Machine-learning estimates for known or invented materials

ML-hybrid DFT (HSE06) gives monoclinic Fe5O2NS4(201) surface (C2/m) (from the bulk band edges) an ionization potential of 6.62 eV.
ML-hybrid DFT (HSE06) predicts that orthorhombic CaV2O6(310) surface (Pbcn) (from the bulk band edges) has an ionization potential of 8.93 eV.
ML-hybrid DFT (HSE06) predicts that orthorhombic PbIrS3(100) surface (Pnma) (from the bulk band edges) has an ionization potential of 5.37 eV.
ML-r2SCAN+rVV10 gives orthorhombic Li2GeSiS4(110) surface (Pmn21) (from the bulk band edges) an ionization potential of 5.44 eV.
ML-DFT (r2SCAN) gives cubic TiRuTe(100) surface (F-43m) (from the bulk band edges) an ionization potential of 4.02 eV.
ML-DFT (r2SCAN) predicts that monoclinic RbInSb4(20-1) surface (C2) (from the bulk band edges) has an ionization potential of 4.07 eV.
ML-DFT (r2SCAN) gives the (100) surface of SmPS (Pnma) (from the bulk band edges) (remark: 4f levels left out) an ionization potential of 4.20 eV.
ML-hybrid DFT (HSE06) gives rhombohedral Si2As(0001) surface (R-3m) (from the bulk band edges) an ionization potential of 5.02 eV.